Estimates from a network trained on simulations for possibly hypothetical materials (not first-principles results):

[ML-r2SCAN+rVV10] SiSe3 in Cc: hole mass (along c) = 1.3 m_e
[ML-r2SCAN+rVV10] LaSbSe in Pnma, neutral Se vacancy, Se-rich growth conditions: unrelaxed formation energy = 4.4 eV